Machine-learning estimates, not calculations

ML-r²SCAN+rVV10 gives a film of R-3m PtCoO2(01-12) on P63/mmc Re(10-10) a work of separation W_sep of 3.28 J m-2. ML-r²SCAN+rVV10 predicts that a film of Fm-3m Cu(110) on I4/mcm BaTe2(100) (remark: this method failed a lab check: work of separation) has a work of separation W_sep of 1.3 J m-2. ML-r²SCAN+rVV10 gives a film of Ca(111) on ZnAl2O4(001) (remark: this method failed a lab check: a work of adhesion's change between two substrates) a work of separation W_sep of 1.62 J m-2. ML-r²SCAN+rVV10 predicts that a film of P6222 NbSi2(10-11) on P-6m2 WN(0001) has a work of separation W_sep of 5.09 J m-2. ML-r²SCAN+rVV10 predicts that a film of Fm-3m HoTe(100) on P63/mmc VP(10-10) has a work of separation W_sep of 1.43 J m-2. ML-r²SCAN+rVV10 gives Cmce Ga(001) on Cmcm YSi(010) a work of separation W_sep of 2.06 J m-2. ML-r²SCAN+rVV10 gives a film of Sc(0001) on V-ended V3Si(001) (remark: this method has passed no lab check, and failed one on pairs that react) a work of separation W_sep of 3.48 J m-2. ML-r²SCAN+rVV10 predicts that a film of C2/m NbAs2(20-1) on Pnma Cr3C(001) has a work of separation W_sep of 4.2 J m-2. ML-r²SCAN+rVV10 gives a film of Imm2 Cu2SnTe3(101) on Pm-3n Nb3Au(111) a work of separation W_sep of 2.87 J m-2. ML-r²SCAN+rVV10 gives a film of P6/mmm VB2(10-12) on I4/mmm Ba2ZrO4(001) (remark: this method failed a lab check: work of separation) a work of separation W_sep of 1.35 J m-2. ML-r²SCAN+rVV10 predicts that Pm-3m YZn(110) on Pbam Y4C5(010) has a work of separation W_sep of 2.57 J m-2. ML-r²SCAN+rVV10 predicts that a film of P63/mmc Re(0001) on Pm-3m NdZn(111) has a work of separation W_sep of 3.38 J m-2. ML-r²SCAN+rVV10 gives Pt(001) on HfO2(001) (baddeleyite structure) (remark: this method failed a lab check: a work of adhesion's change between two substrates) a work of separation W_sep of 1.51 J m-2. ML-r²SCAN+rVV10 predicts that a film of P6/mmm FeSn(10-10) on Fm-3m PtIn2(111) has a work of separation W_sep of 1.44 J m-2. ML-r²SCAN+rVV10 predicts that a film of P63/mmc Cr2AlC(10-10) on Im-3m Ir3Ge7(110) has a work of separation W_sep of 2.53 J m-2. ML-r²SCAN+rVV10 gives a film of P6222 NbGe2(10-11) on Fd-3m MgCu2(100) a work of separation W_sep of 2.63 J m-2.